Surrogate-model predictions

crystal & theory & remark & W$_{sep}$ [J/m2] \\
\hline
Pm-3m RuAl(110) on I4/mcm Ta2Si(112) & ML-predicted r2SCAN+rVV10 & - & 4.33 \\
Sr(111)/Sr-ended SrVO$_{3}$(001) & ML-predicted r2SCAN+rVV10 & this method has passed no lab check, and failed one on pairs that react & 0.84 \\
NdN(100) [Fm-3m] grown on CaWO$_{4}$(001) [I4$_{1}$/a] & ML-predicted r2SCAN+rVV10 & - & 1.13 \\
Fm-3m LuS(100) on Pm-3m Sr3BiN(110) & ML-predicted r2SCAN+rVV10 & this method failed a lab check: work of separation & 0.46 \\
TaNi$_{2}$(110) [I4/mmm] grown on WO$_{3}$(001) [P4/nmm] & ML-predicted r2SCAN+rVV10 & this method failed a lab check: work of separation & 1.44 \\
Pnma Cr3C(010) on P63/mmc Ti3AlC2(0001) & ML-predicted r2SCAN+rVV10 & - & 5.31 \\
As(0001) [R-3m] grown on Se(10-10) [P3$_{1}$21] & ML-predicted r2SCAN+rVV10 & this method failed a lab check: work of separation & 0.31 \\
Ti$_{2}$GaN(0001) [P6$_{3}$/mmc] grown on SnSe(010) [Cmcm] & ML-predicted r2SCAN+rVV10 & this method failed a lab check: work of separation & 2.93 \\